All values below are estimates from a machine-learned model of what the named method would give, not calculations or measurements. Some random noise has been added.

Using ML-estimated HSE06, we find that the binding energy (cost of moving the two defects far apart, all species neutral) for a defect pair in monolayer MoSe2 with a single H adatom next to the vanadium adatom is 1.5 eV.
This section concerns monolayer WSe2 containing a single Fe adatom and Ru at a site normally held by W as nearest neighbours, whose defect-pair binding energy (all species neutral, positive for attraction) in ML-estimated HSE06 is 2.15 eV.
The ML-estimated HSE06 data give the defect binding energy (pair and separate parts all uncharged, positive means bound) for a pair of adjacent defects in AlN (P63mc) comprising S at an interstitial site and substitutional C on the Al site as 5.3 eV.
Entry for the 1NN complex of a single Al atom replacing Te with Cd at a site normally held by Te in monolayer MoTe2: ML-estimated HSE06 pair binding strength (energy by which the neutral pair lies below its separate neutral constituents) = about 1.16 eV.
In the case of the Mg-on-Be substitution immediately neighbouring substitutional Sc on the Be site in wurtzite BeO, the binding energy (drop in energy from two distant neutral defects to one neutral pair) from ML-estimated HSE06 is 0.86 eV.
What does ML-estimated HSE06 give for the neutral-pair binding energy of one In atom in place of a host Zr atom directly beside substitutional N on the O site in ZrSiO4 (I41/amd)? 0.15 eV.
Estimated complex binding energy (sum of the two neutral formation energies minus that of the neutral pair) for substitutional Ti on the Hf site as a nearest neighbour of a vacancy left by a missing Hf atom in HfSiO4 (ML-estimated HSE06): about 0.52 eV.
For ZnS containing the Zn monovacancy and the Y-on-Zn substitution as nearest neighbours, ML-estimated HSE06 gives the binding energy (energy released when two neutral defects form a neutral pair) as 3.69 eV.
Going by ML-estimated HSE06, the binding energy (drop in energy from two distant neutral defects to one neutral pair) for Al at an interstitial site paired with Nb on the Ga sublattice at nearest-neighbour distance in GaSb (F-43m) should be 1.4 eV.
